Estimated by a model fitted to DFT

## hafnon (hafnium(IV) silicate), Ga–Cu complex (Ga_{Hf}–Cu_{i})
surrogate HSE06 results
remark: shallow levels aren't counted
(−4/−2) thermodynamic transition level below the conduction band edge: 0.1 eV

## wurtzite gallium mononitride, Mo–Li complex (Mo_{Ga}–Li_{i})
estimated HSE06 results
remark: shallow levels aren't counted
donor ionization energy (0/+1): 0.17 eV

## cubic BAs in F-43m, P on B's site next to interstitial Co
estimated HSE06 results
remark: shallow levels aren't counted
(+2/+3) thermodynamic transition level below the conduction band edge: 1.66 eV

## cubic yttrium sesquioxide, K–Zr complex (K_{Y}–Zr_{Y})
surrogate HSE06 results
remark: shallow levels aren't counted
(+1/+2) thermodynamic transition level below the conduction band edge: 5.44 eV

## theta-aluminum(III) oxide, Ga–Zr complex (Ga_{Al}–Zr_{Al})
ML-HSE06 results
remark: shallow levels aren't counted
(−1/0) thermodynamic transition level below the conduction band edge: 0.92 eV

## Cu2O in Pn-3m, N on O's site next to interstitial Cr
ML-predicted HSE06 results
remark: shallow levels aren't counted
donor ionization energy (0/+1): 0.56 eV

## alpha-quartz SiO2 in P3221, Nb on Si's site next to interstitial O
estimated HSE06 results
remark: shallow levels aren't counted
(−1/0) thermodynamic transition level below the conduction band edge: 4.78 eV

## 2H-tungsten(IV) selenide in P63/mmc, No. 194, F–Cl complex (F_{Se}–Cl_{i})
surrogate HSE06 results
remark: shallow levels aren't counted
(−1/0) thermodynamic transition level below the conduction band edge: 0.03 eV

## MgO in Fm-3m, Ge on Mg's site next to In on Mg's site
ML-estimated HSE06 results
remark: shallow levels aren't counted
donor ionization energy (0/+1): 0.91 eV

## cubic scandium sesquioxide, In–Si complex (In_{Sc}–Si_{Sc})
estimated HSE06 results
remark: shallow levels aren't counted
(−1/+1) thermodynamic transition level below the conduction band edge: 0.76 eV

## bixbyite diindium trioxide, Mn–Zr complex (Mn_{In}–Zr_{In})
surrogate HSE06 results
remark: shallow levels aren't counted
(+2/+3) thermodynamic transition level below the conduction band edge: 2.4 eV

## wurtzite aluminium nitride in P63mc, No. 186, Sb–Si complex (Sb_{Al}–Si_{Al})
ML-HSE06 results
remark: shallow levels aren't counted
(−1/+1) thermodynamic transition level below the conduction band edge: 0.75 eV

## beta-Ga2O3 in C2/m, Li on Ga's site next to Nb on Ga's site
ML-HSE06 results
remark: shallow levels aren't counted
(−1/0) thermodynamic transition level below the conduction band edge: 0.44 eV

## c-boron nitride, Na–Na complex (Na_{i}–Na_{i})
surrogate HSE06 results
remark: shallow levels aren't counted
(−1/0) thermodynamic transition level below the conduction band edge: 0.09 eV

## 4H-carborundum in P63mc, No. 186, Cl–O complex (Cl_{C}–O_{C})
estimated HSE06 results
remark: shallow levels aren't counted
(−1/0) thermodynamic transition level below the conduction band edge: 0.31 eV

## ZB indium monophosphide, N–Cr complex (N_{P}–Cr_{i})
ML-predicted HSE06 results
remark: shallow levels aren't counted
donor ionization energy (0/+1): 0.37 eV

## tungstenite (tungsten(IV) sulfide) in P63/mmc, No. 194, B–vacancy complex (B_{W}–V_{S})
estimated HSE06 results
remark: shallow levels aren't counted
(−2/0) thermodynamic transition level below the conduction band edge: 0.84 eV

## ZB gallium monoarsenide, W–Zn complex (W_{Ga}–Zn_{Ga})
estimated HSE06 results
remark: shallow levels aren't counted
(−1/0) thermodynamic transition level below the conduction band edge: 0.08 eV

## monoclinic hafnium(IV) oxide, La–O complex (La_{Hf}–O_{i})
ML-HSE06 results
remark: shallow levels aren't counted
(+1/+2) thermodynamic transition level below the conduction band edge: 5.24 eV

## hexagonal lanthanum sesquioxide in P-3m1, No. 164, As–C complex (As_{La}–C_{La})
ML-predicted HSE06 results
remark: shallow levels aren't counted
(−7/−5) thermodynamic transition level below the conduction band edge: 0.59 eV

## elemental silicon-I, Au–W complex (Au_{Si}–W_{Si})
ML-HSE06 results
remark: shallow levels aren't counted
donor ionization energy (0/+1): 0.65 eV

## monoclinic hafnium zirconate in Pc, No. 7, La–Li complex (La_{Hf}–Li_{Hf}), ordered arrangement of the alloy atoms
surrogate HSE06 results
remark: shallow levels aren't counted
(−1/0) thermodynamic transition level below the conduction band edge: 4.43 eV